Within ML-r2SCAN+rVV10, CdSn2K6 (C2/m) is found to have an E_CB2 − E_CB1 of 0.6 eV.

Within ML-r2SCAN+rVV10, C₃H₁₀N₂TeZn (Pbcm) is found to have an E_CB2 − E_CB1 of 0.1 eV.

CsTlCaF₄ (I4mm) was studied in ML-r2SCAN, where its E_CB2 − E_CB1 equals 1.1 eV.

Within ML-r2SCAN, CsBe₄(BO₃)₃ (Pnma) is found to have an E_CB2 − E_CB1 of 0.4 eV.

Within ML-r2SCAN, Li₄ScAsO₆ (C2) is found to have an E_CB2 − E_CB1 of 3.0 eV.

C₁₀H₁₈CdN₄O₈ (C2/m) was studied in ML-r2SCAN, where its E_CB2 − E_CB1 equals 0.1 eV.

Rb₂CaP₂O₇ (P4₂/mnm) was studied in ML-r2SCAN, where its E_CB2 − E_CB1 equals 0.8 eV.

FrRh5S8 (C2/m) was studied in ML-r2SCAN, where its E_CB2 − E_CB1 equals 0.1 eV.

K₄BiF (Cmcm) was studied in ML-r2SCAN+rVV10, where its E_CB2 − E_CB1 equals 1.3 eV.

Within ML-r2SCAN+rVV10, AuGaSiO₅ (P2₁/c) is found to have an E_CB2 − E_CB1 of 0.0 eV.

BeF₂ (beryllium fluoride) (I4̄2d) was studied in ML-r2SCAN, where its E_CB2 − E_CB1 equals 3.1 eV.

SrMoP3 (P1) was studied in ML-r2SCAN, where its E_CB2 − E_CB1 equals 0.5 eV.

PbTeO₃ (lead tellurite) (R3c) was studied in ML-r2SCAN, where its E_CB2 − E_CB1 equals 0.2 eV.

Rb₄UO₂(CO₃)₃ (C2/c) was studied in ML-r2SCAN, where its E_CB2 − E_CB1 equals 0.0 eV.

Within ML-r2SCAN+rVV10, MgSn2Br6 (C2/m) is found to have an E_CB2 − E_CB1 of 0.4 eV.

Cs₃SrAgMo₃O₉ (C2/c) was studied in ML-r2SCAN, where its E_CB2 − E_CB1 equals 0.0 eV.

Within ML-r2SCAN+rVV10, Na₂CaCeCl₈ (P2/m) is found to have an E_CB2 − E_CB1 of 0.1 eV.

Within ML-r2SCAN+rVV10, C₅H₈N₄O₆ (P1̄) is found to have an E_CB2 − E_CB1 of 0.1 eV.

C₈H₁₄CdCl₂N₆O₂ (P1̄) was studied in ML-r2SCAN+rVV10, where its E_CB2 − E_CB1 equals 0.1 eV.

CoAlO3 (R-3c) was studied in ML-r2SCAN+U, where its E_CB2 − E_CB1 equals 0.0 eV.

Within ML-r2SCAN+rVV10, Si₁₇H₁₅BF₂N₂O₂ (P1̄) is found to have an E_CB2 − E_CB1 of 0.1 eV.

Within ML-r2SCAN+rVV10, PdSiSe₃ (C2/m) is found to have an E_CB2 − E_CB1 of 0.4 eV.

Cs₂K₂CdSb₂ (R3̄m) was studied in ML-r2SCAN+rVV10, where its E_CB2 − E_CB1 equals 1.2 eV.

Within ML-r2SCAN, KBe₄(BO₃)₃ (Pnma) is found to have an E_CB2 − E_CB1 of 0.6 eV.